Machine-learning estimates, not calculations

Formula; Functional; Remark; Interfacial work of separation [J m⁻²]
F-43m NiMnSb(110) on F-43m TiPtGe(110); ML-r²SCAN+rVV10; this method failed a lab check: work of separation; 3.5
In₄Sn₃O₁₂ (011̄)/SrMg₂N₂ (0001); ML-r²SCAN+rVV10; -; 2.2
CdGeAs₂ (101)/HfSiO₄ (100); ML-r²SCAN+rVV10; -; 0.5
TiC (100)/Bi₃Se₄ (0001); ML-r²SCAN+rVV10; -; 0.6
orthorhombic perovskite-structured LaScO₃ (100) with an Au (111) overlayer; ML-r²SCAN+rVV10; this method failed a lab check: a work of adhesion's change between two substrates; 0.9
PbTe (100)/KAs (001); ML-r²SCAN+rVV10; -; 0.5
Nb₃Se₄ (101̄0)/NbRuSb (110); ML-r²SCAN+rVV10; this method failed a lab check: work of separation; 1.6
Nb₅Se₄ (110)/HfC (100); ML-r²SCAN+rVV10; -; 1.5
AlAs (110)/SnSe₂ (0001); ML-r²SCAN+rVV10; -; 0.2
Ti₂C (111)/Ho (101̄1); ML-r²SCAN+rVV10; -; 3.3
W5Si3-structured W₅Si₃ (101) with a Re (0001) overlayer; ML-r²SCAN+rVV10; this method has passed no lab check, and failed one on pairs that react; 5
BaMoO₄ (101)/Rb₂HgO₂ (110); ML-r²SCAN+rVV10; -; 0.7
Cmmm Ta5B6(010) on C2/m Nb2Se(001); ML-r²SCAN+rVV10; -; 2.3
Cmcm ScGe(010) on I41md TaAs(001); ML-r²SCAN+rVV10; -; 3.3
SnSe (100) [Pnma]/tetragonal GeO₂ (100); ML-r²SCAN+rVV10; -; 0.3
Ho (0001)/RhSi (110); ML-r²SCAN+rVV10; -; 3.6
IrO₂ (100)/V₂GaC (0001); ML-r²SCAN+rVV10; -; 5.8
Sr₃SiO (010)/InNbO₄ (010); ML-r²SCAN+rVV10; -; 1.5
rock salt-structured ZrN (110) with a NiAl (110) overlayer; ML-r²SCAN+rVV10; this method has passed no lab check, and failed one on pairs that react; 2.9
TmAu (110)/LaNi₂ (111); ML-r²SCAN+rVV10; -; 2.2
K(110) on SrO-ended SrTiO3(001) (cubic perovskite structure); ML-r²SCAN+rVV10; this method failed a lab check: a work of adhesion's change between two substrates; 0.2
Ti₅Si₄ (101)/Li (100); ML-r²SCAN+rVV10; -; 2
Mo (100)/HfH₂ (101); ML-r²SCAN+rVV10; -; 3.6
Sr(111) on N-ended TaN(11−21) (ε-TaN structure); ML-r²SCAN+rVV10; this method has passed no lab check, and failed one on pairs that react; 2.3